Surrogate-model predictions

According to ML-predicted HSE06, In on Si's site next to Sc on Si's site in 4H-SiC (remark: shallow levels aren't counted) has an energy of the 0/-1 transition below the conduction band bottom of 2.7 eV.